# Approximate values from a learned model for materials that may not exist (not simulated directly)

formula & space group & system & functional & remark & E(0/-1) - E$_{VBM}$ [eV] \\
\hline
YN & P63mc & Al on Y's site & ML-PBE0 & further charges may be stable & 3.32 \\
monoclinic K$_{2}$Li$_{8}$TaNbO$_{10}$ & C2 & nitrogen-for-oxygen substitution & ML-r2SCAN with HSE06 band edges & further charges may be stable & 1.88 \\
cubic RbPrTe$_{2}$ & Fd-3m & nitrogen-for-tellurium substitution & ML-r2SCAN+rVV10 with HSE06 band edges & further charges may be stable; 4f levels left out & 0.24 \\
CaMgSi2O6 & C2/c & P on Si's site & ML-r2SCAN with HSE06 band edges & further charges may be stable & 5.19 \\